Machine-learning estimates for real and hypothetical materials (not simulated directly).

[ML-G0W0 with spin-orbit coupling] Sc2SeSiSr2Te2 in R-3m: predicted E_gap = 0.52 eV
[ML-r2SCAN+rVV10] Ca2Cs2F7K in I4/mmm: electron band mass = 0.53 m_e
[ML-r2SCAN meta-GGA] F6GaRh in Fm-3m, (100) slab: valence band maximum below the vacuum level = 8.22 eV
[ML-r2SCAN+rVV10] O12PoTi4Zr in I-4: static relative permittivity = 74
[ML-r2SCAN meta-GGA] Ta3Ru5 in P4/mmm, (212) surface: surface energy σ = 2.82 J m⁻²
[ML-HSE06 hybrid DFT] CeS3Y in Pnma: high-frequency dielectric constant = 6.26
[ML-r2SCAN+U] F39Fe8Na6Rb9 in P63/mmc, (0001) slab: valence band maximum below the vacuum level = 6.41 eV
[ML-r2SCAN meta-GGA] NbPdRuTi in I-42m: Drude plasma frequency = 4.39 eV
[ML-r2SCAN+U] CeO12Pb3Ti4 in Pm: Drude plasma frequency = 1.13 eV
[an ML model of the study of adsorption in HSE06 (starting from r2SCAN's structures)] CaSr4 in C2/m, (20-1) slab: E_ads(H) from HSE06 = -0.71 eV
[ML-r2SCAN+rVV10 with HSE06 band edges] 1L SnS/1T-TaS2 (remark: this method failed a lab check): Schottky barrier to the conduction band = 1.80 eV
[ML-r2SCAN+rVV10 with HSE06 band edges] La2MgTe5Zn in Cmc21, Zr_La (remark: further charges may be stable): (+/0) charge transition level above the VBM = 0.95 eV